{"formula": "La4YTe2Se", "sg": "P2/m", "xc": "ML-r²SCAN+rVV10", "reflectance at a wavelength of 550 nm [%]": 31.8}
{"formula": "tetragonal Cd8Ag4Rb", "sg": "P4/mmm", "xc": "ML-r2SCAN meta-GGA", "reflectance at a wavelength of 550 nm [%]": 76.6}
{"formula": "orthorhombic Ga16Rh3", "sg": "Cmcm", "xc": "ML-r2SCAN meta-GGA", "reflectance at a wavelength of 550 nm [%]": 64.5}
{"formula": "trigonal Mn4V3C5", "sg": "P-3m1", "xc": "ML-r2SCAN meta-GGA", "reflectance at a wavelength of 550 nm [%]": 54.0}
{"formula": "tetragonal SrZrSi", "sg": "I4_1/amd", "xc": "ML-r2SCAN meta-GGA", "reflectance at a wavelength of 550 nm [%]": 43.4}
{"formula": "orthorhombic Ca2GeAs", "sg": "Amm2", "xc": "ML-r2SCAN meta-GGA", "reflectance at a wavelength of 550 nm [%]": 37.3}
{"formula": "rhombohedral Zn2AgMgSc4", "sg": "R-3m", "xc": "ML-r2SCAN meta-GGA", "reflectance at a wavelength of 550 nm [%]": 49.6}
{"formula": "orthorhombic TaV3Ge2Mo6", "sg": "Immm", "xc": "ML-r2SCAN meta-GGA", "reflectance at a wavelength of 550 nm [%]": 58.6}
{"formula": "La5Cu3I", "sg": "P63/mcm", "xc": "ML-r2SCAN meta-GGA", "reflectance at a wavelength of 550 nm [%]": 54.3}
{"formula": "Hf3NbZn2Ga4CoAg2", "sg": "R-3m", "xc": "ML-r2SCAN meta-GGA", "reflectance at a wavelength of 550 nm [%]": 50.6}
{"formula": "rhombohedral Pt2RuAg2Mg2", "sg": "R-3m", "xc": "ML-r2SCAN meta-GGA", "reflectance at a wavelength of 550 nm [%]": 61.0}
{"formula": "Sr2Cr12Ga3Si9Sb", "sg": "Pmm2", "xc": "ML-r2SCAN meta-GGA", "reflectance at a wavelength of 550 nm [%]": 47.8}